These calculated values have been blurred a little, so none is exact

| Crystal | Space group | Case | Theory | Remark | Result |
|---|---|---|---|---|---|
| HfO2 | Pca21 | Sc on Hf's site next to a vacancy of O | approximate hybrid DFT (HSE06) | - | transition level above valence band (-1/-3) 6.18 eV |
| 4H-silicon carbide | - | (C_Si + Al_Si) complex | approximate hybrid DFT (HSE06) | - | transition level above valence band (0/-1) 0.11 eV |
| monoclinic zirconia | P2_1/c | (Ta_Zr + La_Zr) complex | approximate hybrid DFT (HSE06) | - | transition level above valence band (0/-1) 4.26 eV |
| corundum (alumina) | - | (Ti_Al + Ca_Al) complex | approximate hybrid DFT (HSE06) | - | transition level above valence band (-1/-2) 6.89 eV |
| wurtzite aluminum nitride | P6_3mc | S_N defect | approximate hybrid DFT (HSE06) | at or just beyond a band edge in HSE06 | transition level above valence band (0/-1) 5.01 eV |
| C | Fd-3m | Al on C's site next to Mg on C's site | approximate hybrid DFT (HSE06) | - | transition level above valence band (+1/0) 0.9 eV |